Estimates for ideal, clean interfaces

| Compound | Functional | Work of separation [J/m2] |
|---|---|---|
| PdHg(111)/Ag₃Sn(100) junction | ML-r2SCAN+rVV10 | 2.09 |